Crystal & Space group & Case & Theory & Remark & Donor level (+/0) below E$_{c}$ [eV] \\
\hline
MgPtF6 & R-3 & Pt on Mg's site & ML-DD-RSH-CAM & further charges may be stable & 3.30 \\